Estimated by a model fitted to DFT

{"formula": "Fm-3m La(110) on F-43m CdTe(110)", "xc": "estimated r2SCAN+rVV10", "remark": "this method failed a lab check: work of separation", "interface separation energy [J m⁻²]": 2}